Estimated by a model fitted to DFT

the MnBi (10-10) [P6_3/mmc]/Cu2CdGeTe4 (110) [I-42m] interface was studied in ML-r²SCAN+rVV10 (remark: this method failed a lab check: work of separation), where its interfacial work of separation equals 1 J/m².
the MgSc2S4 (110) [Fd-3m]/GaO2H (100) [Pnma] interface was studied in ML-r²SCAN+rVV10, where its interfacial work of separation equals 0.7 J/m².
Within ML-r²SCAN+rVV10, the CeO2 (111)/Pb (001) interface (remark: this method failed a lab check: a work of adhesion's change between two substrates) is found to have an interfacial work of separation of 0.7 J/m².
Within ML-r²SCAN+rVV10, the La2O2S (0001) [P-3m1]/SrMg2Sb2 (0001) [P-3m1] interface is found to have an interfacial work of separation of 0.9 J/m².
Within ML-r²SCAN+rVV10, the Ar (100) [Fm-3m]/AlSb (110) [F-43m] interface is found to have an interfacial work of separation of 0.1 J/m².
Within ML-r²SCAN+rVV10, the Bi2Te2Se (0001) [R-3m]/FeGa3 (111) [P4_2/mnm] interface is found to have an interfacial work of separation of 0.7 J/m².
Within ML-r²SCAN+rVV10, the TiO2-terminated SrTiO3 (001)/Hf (0001) interface (remark: this method failed a lab check: a work of adhesion's change between two substrates) is found to have an interfacial work of separation of 2.8 J/m².
the BaNbO3 (100) [Pm-3m]/Ta5B6 (010) [Cmmm] interface was studied in ML-r²SCAN+rVV10, where its interfacial work of separation equals 2.6 J/m².
Ca(111) on ZrSiO4(101) (zircon structure) was studied in ML-r²SCAN+rVV10 (remark: this method failed a lab check: a work of adhesion's change between two substrates), where its interfacial work of separation equals 1.7 J/m².
Within ML-r²SCAN+rVV10, the NdSe2 (10-2) [P2_1/c]/CsBr (110) [Pm-3m] interface is found to have an interfacial work of separation of 0.4 J/m².
Within ML-r²SCAN+rVV10, Fm-3m Ag(100) on Pm-3n V3Ge(100) is found to have an interfacial work of separation of 2.5 J/m².
the SnS (100) [Pnma]/TiO2 (101) [P4_2/mnm] interface was studied in ML-r²SCAN+rVV10, where its interfacial work of separation equals 0.4 J/m².